| Crystal | Space group | System | Method | Remark | Result |
|---|---|---|---|---|---|
| MgS1−xTex (x = 0.6875)/Zn0.3125Mg0.6875Se0.3125Te0.6875 on GaP0.0625Sb0.9375(001) | - | - | ML-HSE06+SOC | this method failed a lab check | valence band offset of MgS0.3125Te0.6875 with respect to Zn0.3125Mg0.6875Se0.3125Te0.6875 -0.14 eV |
| Mo3CoB3 (100) | Cmcm | - | ML-DFT (PBEsol) | - | surface energy γ 3.73 J m⁻² |
| rhombohedral CdCN2(01-12) on top of tetragonal AgAlSe2(101) | - | - | ML-r2SCAN+rVV10 | this method failed a lab check | work of interfacial separation 0.73 J m⁻² |
| melt-quenched amorphous MgO-Ga2O3 (molar ratio 75:25) | - | - | ML-r2SCAN+rVV10 | a learned potential made the glass | E_form -2.49 eV atom⁻¹ |
| cubic ZrN(100) on top of orthorhombic Ti3B4(001) | - | - | ML-r2SCAN+rVV10 | this method failed a lab check | work of interfacial separation 2.62 J m⁻² |
| ordered AlSb0.25As0.75 | P-43m | Mn_Al, under the most favorable growth conditions for the defect | ML-r2SCAN+rVV10 with HSE06 band edges | further charges may be stable | E_form (EF at midgap) 1.00 eV |
| amorphous SiO2/HfO2 with a mixed-oxide dipole layer (50% Li, 50% Sr) | - | - | ML-DFT (r2SCAN) | a learned potential made the glass; this method failed a lab check; the HfO2 is largely crystalline | threshold-voltage change (ΔVTH) -1.048 V |
| LiC4 | R-3m | - | ML-DFT (PBEsol) | - | resistivity ρ at 300 K 4.40 micro-ohm cm |
| SrCaSiO4 (001) | P21/m | - | ML-DFT (r2SCAN) | - | ionization energy 4.13 eV |
| LaGd2Sc3SiO11 | R-3m | - | ML-hybrid DFT (HSE06) | - | optical dielectric constant 4.14 |
| LaY2ZrO | P4/mmm | - | ML-DFT (r2SCAN) | - | shear modulus of elasticity 39.2 GPa |
| Y2CoIn6 | Cmmm | - | ML-DFT (r2SCAN) | - | ħω_p 3.52 eV |